Source of all values: a machine-learned model estimating the named method's output, not calculations or measurements. Some random noise has been added.

Modelling substitutional Te on the Ge site in the interfacial region of Sn (white tin)/Ge(111) (remark: an idealized interface) with ML-predicted r2SCAN, one finds that the segregation energy per atom (most stable interface position minus a position inside the semiconductor) is about -2.40 eV.
In ML-predicted r2SCAN, the segregation energy per dopant atom associated with the Se-on-Si substitution at the interface between amorphous Ti0.6Zn0.4O1.6 and SiGe(001) (remark: an idealized interface; a learned potential made the glass) is -1.2 eV.
At the ML-predicted r2SCAN level, the segregation energy per atom (most stable interface position minus a position inside the semiconductor) for a single Na interstitial where Ca2N meets Si(111) (remark: an idealized interface) is -1.0 eV.
The value we adopt for the ML-predicted r2SCAN bulk-to-interface segregation energy of the B_Si substitutional defect at the boundary between Si(001) and a film of Ti2In5 (relaxed from COD 7222709) (remark: an idealized interface) is -1.3 eV.
For the interface segregation energy of an interface between Hf5Si3 (Mn5Si3 type) and Ge(111) containing Sn at a site normally held by Ge (remark: an idealized interface), ML-predicted r2SCAN yields about -0.40 eV.
In this work, the segregation energy (final minus initial energy as the dopant leaves the semiconductor interior for the best interface site) for a single F interstitial at an interface site in the Ag3Sn/Si(001) stack (remark: an idealized interface) at the ML-predicted r2SCAN level is -1.46 eV.
The ML-predicted r2SCAN prediction for the segregation energy (energy change on moving the dopant from inside the semiconductor to its most stable interface site) of interstitial N located at the Si(001)/amorphous Al0.6Nd0.4O1.5 boundary (remark: an idealized interface; a learned potential made the glass) is -1.7 eV.
Here the segregation energy (dopant energy at the best interface site minus that inside the semiconductor) for the Zr interstitial at the interface between Gd3Si5 and Si(110) (remark: an idealized interface) is given by ML-predicted r2SCAN as about -2.7 eV.
The bulk-to-interface segregation energy obtained with ML-predicted r2SCAN for the Be-on-Si substitution where amorphous CaO meets Si(001) (remark: an idealized interface; a learned potential made the glass) is -0.97 eV.
Applied to the Os (hcp)/Ge(111) heterointerface hosting Se substituting for Ge (remark: an idealized interface), ML-predicted r2SCAN gives the minimum segregation energy (interface minus semiconductor interior, at the most favourable site) as -2.2 eV.
We consider substitutional S on the Si site at the plane of contact between YAu and Si(110) (remark: an idealized interface), for which the ML-predicted r2SCAN bulk-to-interface transfer energy (dopant energy at the best interface site minus that in the semiconductor) is -3.32 eV.
The ML-predicted r2SCAN number for the segregation energy per dopant atom of a single Au interstitial at the interface of Ge(110) with an overlayer of Gd3Si5 (remark: an idealized interface) is about -3.26 eV.
System: an extra Cr atom between lattice sites at the interface between Hf2Ni and Si(001) (remark: an idealized interface); functional: ML-predicted r2SCAN; interface segregation energy: -3.29 eV.
Going by ML-predicted r2SCAN, the best-site segregation energy for the F interstitial at the interface that SiGe(001) forms with Pd (fcc) (remark: an idealized interface) should be about -0.7 eV.
The table lists the ML-predicted r2SCAN segregation energy (dopant energy at the best interface site minus that inside the semiconductor) for the Hf interstitial located at the Si(001)/Pd5B2 boundary (remark: an idealized interface) as -3.6 eV.
Note on the Al-on-Si substitution located at the SiGe(001)/amorphous Nb0.9Ti0.1O2.45 boundary (remark: an idealized interface; a learned potential made the glass): dopant segregation energy (positive if the dopant prefers the semiconductor interior to every interface site) with ML-predicted r2SCAN is -1.6 eV.
